Machine-learning estimates, not calculations

* m-hafnia, defect pair of a Cu-on-Hf substitution and a Ta-on-Hf substitution: estimated DFT-HSE06 binding energy for (Cu_Hf-Ta_Hf)³⁻ formed from Cu_Hf³⁻ + Ta_Hf⁰ (positive if bound) 0.3 eV